Surrogate-model predictions for real and hypothetical materials.

| Formula | Symmetry | Case | Functional | Remark | Result |
|---|---|---|---|---|---|
| amorphous SiO2/HfO2 with an oxide layer of 75% Zr and 25% Ba | - | - | ML-r²SCAN | a learned potential made the glass; this method failed a lab check; the HfO2 is largely crystalline | threshold voltage shift ΔVth -0.530 V |
| triclinic P23Se2Te24Br23 | P1 | - | ML-HSE06+D3 | - | E_form -0.11 eV atom⁻¹ |
| CrCuP2S6 bilayer | - | - | ML-r2SCAN+rVV10 | this method failed a lab check | separation energy per unit area 0.268 J/m2 |
| rhombohedral AcBr2F | R3m | scandium atom occupying an actinium lattice site | ML-HSE06 | further charges may be stable | ε(+/0) − Ev 0.75 eV |
| CoSi2(110) (Fm-3m) grown on TaON(111) (P2_1/c) | - | - | ML-r2SCAN+rVV10 | this method failed a lab check | work of separation per unit area 1.84 J/m2 |
| ZrTe2–h-BN monolayer interface | - | - | ML-r2SCAN+rVV10 | - | unrelaxed separation energy per unit area 0.25 J/m2 |
| glassy Si0.69Te0.31 | - | - | ML-r2SCAN+rVV10 | a learned potential made the glass | mass per unit volume 3.69 g cm⁻³ |
| Mg2Al4SiAs6P2 | Pmma | - | ML-r²SCAN | - | mean linear CTE at 300 K 6.2 ppm/°C |
| monoclinic Mg7PdIn2 (110) | C2/c | - | ML-r²SCAN | - | E_vac − EF 3.71 eV |
| AlGaAs (31.25% Al)–AlGaAs (68.75% Al) heterointerface grown on GaAs(001) | - | - | ML-HSE06 + spin-orbit coupling | this method failed a lab check | conduction band offset ΔEc (positive if lower in Al0.3125Ga0.6875As) 0.02 eV |
| hexagonal HfNi3 | P6_3/mmc | nickel hopping between interstitial positions, path: the easiest | ML-r2SCAN on a learned potential's paths | - | Em 0.37 eV |
| TiN(110)–GaS monolayer interface | - | - | ML-r2SCAN+rVV10 with HSE06 band edges | this method failed a lab check | barrier height ΦBn 0.87 eV |
| glassy Ge0.57Si0.43 | - | - | ML-r2SCAN+rVV10 | a learned potential made the glass | tensile modulus 97 GPa |
| orthorhombic K3NbS4 | Pnma | - | ML-r2SCAN+rVV10 | - | hole eff. mass 2.70 m0 |
| rhombohedral In4GePt4Se8 | R3m | - | ML-r2SCAN+rVV10 | - | bulk modulus B0 64 GPa |
| Cu3Ta2O8 | P-1 | - | ML-r2SCAN+U, with HSE06's ε∞ | - | static dielectric constant ε0 14.0 |
| Fe2O2Se | P-3m1 | - | ML-r2SCAN, averaged at 300 K, over all directions | - | average hole effective mass 0.79 m0 |
| LiZnN | Pnma | - | ML-r²SCAN | - | E_form -0.35 eV atom⁻¹ |
| cubic Ta3Ti4Nb2B18 | I-43m | - | ML-r²SCAN | - | predicted band gap 0.00 eV |
| TlFe3(BO3)4 | R-3c | - | ML-r2SCAN+rVV10, averaged at 300 K | - | average hole effective mass 2.12 m0 |
| triclinic H33PdC26N2Cl3 | P-1 | - | ML-r2SCAN+rVV10 | - | electron effective mass 13.3 m0 |
| Ni(100)–PbI2 monolayer interface | - | - | ML-r2SCAN+rVV10 | - | unrelaxed separation energy per unit area 1.82 J/m2 |
| triclinic Sr2VAs3 | P1 | - | ML-r²SCAN | - | r2SCAN electronic dielectric constant 12.9 |
| SrZnTe2 | Pnma | at 300 K | ML-r2SCAN+rVV10 | - | isotopically pure κph 0.71 W m-1 K-1 |
| Ge(100)–TaCo2Ga interface | - | - | ML-r2SCAN with HSE06 band edges | this method failed a lab check | barrier height ΦBn 0.52 eV |
| C | R-3m | dilute O solute on C's site | ML-r2SCAN+rVV10 | - | heat of solution ΔH_sol from the pure element 2.93 eV |
| monoclinic NaSiNi5Sn5 | C2/m | - | ML-r²SCAN | - | plasma frequency ωp 3.94 eV |
| rhombohedral SnRu2SeS3 (11-20) | R3m | from the bulk band edges | ML-r2SCAN+rVV10 | - | E_vac − E_VBM 5.04 eV |
| orthorhombic LiGaV4O8 | Imm2 | - | ML-r2SCAN+U | - | E_form -2.47 eV atom⁻¹ |
| ZnHgGe2O6 | P-1 | at 300 K | ML-r2SCAN+U | - | isotopically pure κph 2.64 W m-1 K-1 |
| β-Al1.5Ga0.5O3/β-AlGaO3 on β-Al1.5In0.5O3(010) | - | - | an ML model of a dielectric-dependent hybrid + spin-orbit coupling | this method failed a lab check | conduction band offset ΔEc (positive if lower in β-Al1.5Ga0.5O3) -0.38 eV |
| cubic iridium (Ir) | Fm-3m | isolated Sr impurity | ML-r²SCAN | - | heat of solution ΔH_sol from the pure element 3.53 eV |